Learned estimates of DFT results for materials that may not exist (not calculations)

We ran ML-r²SCAN on AcSbSe3 (space group P21/c) and found that its hole eff. mass is 1.0 m_e.
When H9K2Mg3Rb (space group R-3m) is calculated with ML-r²SCAN, the hole eff. mass is 1.1 m_e.
When Cl14HgNa2PtSi3 (space group Pnna) is calculated with ML-r²SCAN+rVV10, the hole eff. mass is 8 m_e.
When Al5Ga5P6Te6 (space group Cc) is calculated with ML-r²SCAN+rVV10, the hole eff. mass is 0.6 m_e.